# Properties predicted by machine learning for possibly hypothetical materials

| Formula | Symmetry | Case | Method | Remark | Result |
|---|---|---|---|---|---|
| Ag1 Lu1 Se2 | P-3m1, No. 164 | interstitial H atom, in the growth environment that most promotes this defect | ML-r2SCAN with HSE06 band edges | further charges may be stable | formation energy with Fermi level in mid gap 2.00 eV |
| In4 O12 Sn3 | P-1, No. 2 | interstitial K atom | an ML model of the study of a defect (r2SCAN, against HSE06's band edges) | further charges may be stable | defect's formation energy in mid-gap, under the growth that favours it 3.65 eV |
| Ag1 Al1 Be2 Te4 | Pmn2$_{1}$, No. 31 | interstitial Cd atom | an ML model of the study of a defect (r2SCAN, against HSE06's band edges) | further charges may be stable | defect's formation energy in mid-gap, under the growth that favours it 3.07 eV |
| MgGeSbP | I212121 | interstitial H | an ML model of the study of a defect (r2SCAN, against HSE06's band edges) | further charges may be stable | defect's formation energy in mid-gap, under the growth that favours it 1.44 eV |